Machine-learning estimates, not calculations

film of orthorhombic ZrGe2(010) on rhombohedral KYS2(10-11) by surrogate r2SCAN+rVV10 (remark: this method failed a lab check: work of separation) → work of separation 0.8 J/m²
film of cubic ZrRh3(110) on orthorhombic CsO(011) by surrogate r2SCAN+rVV10 (remark: this method failed a lab check: work of separation) → work of separation 0.6 J/m²
P63/mmc Ru(0001) on C2/m SrBi2O4(100) by surrogate r2SCAN+rVV10 (remark: this method failed a lab check: work of separation) → work of separation 1.1 J/m²
film of cubic ScB12(110) on orthorhombic P(010) by surrogate r2SCAN+rVV10 (remark: this method failed a lab check: work of separation) → work of separation 1.8 J/m²
film of hexagonal TiB2(10-12) on orthorhombic Na2PtO2(010) by surrogate r2SCAN+rVV10 (remark: this method failed a lab check: work of separation) → work of separation 1.9 J/m²
film of TiSi2(010) [Cmcm] on cubic AcH2(111) by surrogate r2SCAN+rVV10 → work of separation 2.1 J/m²
film of tetragonal ZrSiS(001) on triclinic HfZrO4(001) [baddeleyite (001)] by surrogate r2SCAN+rVV10 (remark: this method failed a lab check: work of separation) → work of separation 1.9 J/m²
film of orthorhombic Ru2Si(010) on cubic ScS(100) by surrogate r2SCAN+rVV10 → work of separation 2.5 J/m²
film of hexagonal NbAu2(10-10) on cubic ZrRh3(100) by surrogate r2SCAN+rVV10 → work of separation 5.8 J/m²
film of hexagonal WB2(0001) on cubic AuZn(111) by surrogate r2SCAN+rVV10 → work of separation 3.3 J/m²
film of spinel ZnCr2O4(100) on cubic SrO(100) by surrogate r2SCAN+rVV10 → work of separation 1.4 J/m²
C2/m Pt3Si(110) on P4/nmm PaAs2(001) by surrogate r2SCAN+rVV10 → work of separation 2.4 J/m²
film of bcc W(110) on orthorhombic LiC(011) by surrogate r2SCAN+rVV10 (remark: this method failed a lab check: work of separation) → work of separation 2 J/m²
P42/mnm MgSb2O6(101) on R-3m CuAlO2(11-20) by surrogate r2SCAN+rVV10 → work of separation 1.2 J/m²
film of hexagonal Re(0001) on perovskite NdRhO3(001) by surrogate r2SCAN+rVV10 (remark: this method failed a lab check: work of separation) → work of separation 3.3 J/m²
film of cubic Ca(111) on cubic Li2Te(111) by surrogate r2SCAN+rVV10 (remark: this method failed a lab check: work of separation) → work of separation 0.6 J/m²
Ta(110) bonded to HfSiO4(100) by surrogate r2SCAN+rVV10 (remark: this method failed a lab check: a work of adhesion's change between two substrates) → work of separation 1.6 J/m²
film of bcc Nb(100) on tetragonal Nb5Te4(110) by surrogate r2SCAN+rVV10 → work of separation 2.1 J/m²
film of cubic HfC(100) on cubic ScPt(110) by surrogate r2SCAN+rVV10 → work of separation 2.1 J/m²
Im-3m W(110) on Pmn21 Ag3PS4(100) by surrogate r2SCAN+rVV10 (remark: this method failed a lab check: work of separation) → work of separation 2.6 J/m²
film of orthorhombic RuB2(001) on rhombohedral AlF3(0001) by surrogate r2SCAN+rVV10 (remark: this method failed a lab check: work of separation) → work of separation 1 J/m²
film of orthorhombic Pt3Ge2(100) on cubic PtAl(110) by surrogate r2SCAN+rVV10 → work of separation 3.3 J/m²
film of trigonal SiTe2(10-10) on cubic PmPo(100) by surrogate r2SCAN+rVV10 → work of separation 1.1 J/m²
film of hexagonal Ti5Si3(0001) on hexagonal Pt2Ge(10-10) by surrogate r2SCAN+rVV10 → work of separation 4.4 J/m²